Properties predicted by machine learning:

We ran ML-DFT (r2SCAN) on Ba5Re3O15Br (space group Pmc21) and found that its estimated electronic band gap is 2.86 eV.